formula, space group, system, functional, remark, result
(NH4)4Ca(NSe3)Br6, R32, -, ML-r²SCAN+rVV10, -, me* 2.05 m_0
ErAu on AlN(0001), -, -, ML-r2SCAN meta-GGA, -, γ_int 1.33 J m⁻²
Cs2NaAlF6, R-3m, -, ML-HSE06 hybrid DFT, -, predicted electronic band gap 9.34 eV
"triclinic HfZrO4(110) [baddeleyite (110)] with an α-Al(111) overlayer, coincidence cell 2", -, -, ML-r²SCAN+rVV10, this method failed a lab check, work of separation 1.18 J m⁻²
CaCu2CsCl8, C2/m, -, ML-HSE06 hybrid DFT, -, predicted electronic band gap 0.04 eV
Tl2Cd(SeO4)2·2H2O, P-1, -, ML-r2SCAN meta-GGA, -, valence-band hole effective mass 3.10 m_0
Cd3ZnS4, I-42m, Li on Cd's site, ML-r²SCAN+rVV10 with HSE06 band edges, further charges may be stable, (-1/0) defect level above the top of the valence band 0.24 eV
LiMgAs, P-1, -, ML-r2SCAN meta-GGA, without LO-TO splitting, highest Γ-point phonon frequency 375 1/cm